Estimates, from a fitted model

For each compound: ML-estimated formation enthalpy [eV/atom]; ML-estimated Debye temperature [kelvin]; ML-estimated bulk modulus [gigapascals]; ML-estimated volume per atom [Å³/atom]
NaICl2, -1.1 137 12.4 30.4
TiAs2.84P0.08, -0.54 386 106 17.70
Y3Ho5O12, -3.9 420 148 14.82
In4Ni, -0.14 209 63 22.4
RbFe(TeO4)2, -1.4 331 65 14.90
FeTe6S13, -0.07 191 19.7 25.6
SiTe2O6, -1.8 332 40.0 13.86
Lu2AsI3Cl6, -1.6 133 15.4 33.0